These notes report only estimates from a machine-learned model of what the named methods would give, not calculations or measurements. Some random noise has been added.

Density functional theory with estimated HSE06 hybrid DFT puts the total vacancy-dopant binding energy for a complex of one vacancy and one Mg and two Ga on adjoining lattice sites in diamond-cubic Ge (Fd-3m) (remark: all defects neutral) at 2.6 eV.
Result for the (Au_i–Co_Si) defect complex in diamond cubic silicon, estimated HSE06 hybrid DFT level, binding energy (neutral pair from neutral constituents, isolated defects minus complex): 2.16 eV.
Entry for Sr<sub>5</sub>Ge<sub>3</sub> (relaxed from COD 8101451) on germanium(110) with one Na atom in an interstitial position at the interface (remark: an idealized interface): estimated r2SCAN meta-GGA interfacial dopant segregation energy = -0.2 eV.
This section concerns the niobium–chlorine complex (Nb(i)–Cl(i)) in 3C-SiC, whose binding energy (positive if they attract) (between neutral defects) in estimated HSE06 hybrid DFT is 2.1 eV.
Modelling S on Si's site next to interstitial Fe in zinc-blende SiGe (F-43m, an ordered alloy) with estimated HSE06 hybrid DFT, one finds that the pair binding energy (neutral defects, energy released on pairing) is 1.03 eV.
As for the ruthenium aluminide (110)/iridium oxide (110) interface with S impurities at 1.7e14 cm⁻² (remark: this method has passed no lab check, and failed one on pairs that react), the film-substrate work of separation (including relaxation, with the impurity remaining on the surface where it is more stable) with estimated r²SCAN+rVV10 comes out at 2.1 J/m².
For the aluminum(001)/tantalum disilicide (0001) stack with O at an areal density of 4.1 nm^-2 between the layers (remark: not checked against measurements), the separation energy per unit area (after relaxation, impurity kept on the side that minimizes the energy) at the estimated r2SCAN meta-GGA level of theory is 1.8 J/m².
In the estimated HSE06 hybrid DFT description of Se_Si–Te_Si in diamond cubic silicon, the binding energy of the complex (neutral pair from neutral constituents, positive = bound) is 1.61 eV.
Estimated segregation energy (minimum dopant energy over interface sites minus its energy within the semiconductor) for an interface between Er<sub>3</sub>Si<sub>5</sub> (AlB2 type with ordered vacancies) and germanium(001) containing an extra Pd atom between lattice sites (remark: an idealized interface) (estimated r2SCAN meta-GGA): -2.5 eV.
Using estimated r2SCAN meta-GGA, we find that the segregation energy per dopant atom for an interstitial F atom at the buried interface of amorphous Al<sub>0.9</sub>Mg<sub>0.1</sub>O<sub>1.45</sub>-covered SiGe(001) (remark: an idealized interface; a learned potential made the glass) is -0.9 eV.
In the estimated r2SCAN meta-GGA description of an overlayer of bismuth(0001) on platinum silicide (111) with O at a coverage of 1.14 ML at the buried interface (remark: not checked against measurements), the relaxed work of adhesion is 0.1 J/m².
Checked the estimated HSE06 hybrid DFT complex binding energy (isolated defects minus complex) for neutral defects for the Cu(i)-S(O) associate in rutile (titania) and got 0.4 eV.
The estimated r2SCAN meta-GGA data give the segregation energy (negative when the best interface site is more stable than a site inside the semiconductor) for a single C atom replacing Ge at the interface of germanium(110) with an overlayer of Ru<sub>2</sub>Si (remark: an idealized interface) as -0.8 eV.
This section concerns the interface between platinum(001) and Hf-terminated strontium hafnate (010) containing C at a dose of 1.1e15 cm^-2 (remark: this method failed a lab check: a work of adhesion's change between two substrates), whose impurity-modified work of separation in estimated r²SCAN+rVV10 is about 1.67 J/m².
Result for a vacancy–Be defect pair (V$_\text{Si}$–Be$_\text{Si}$) in diamond cubic silicon (Fd$\bar{3}$m, no. 227), estimated HSE06 hybrid DFT level, complex binding energy for neutral defects (positive if bound): 1.8 eV.
Based on estimated r²SCAN+rVV10, the interfacial work of separation for lead(111) deposited over N at an areal density of 9.7 nm^-2 on Ti-terminated Ti<sub>2</sub>AlC(0001) (remark: this method has passed no lab check, and failed one on pairs that react) is estimated at 1.3 J/m².
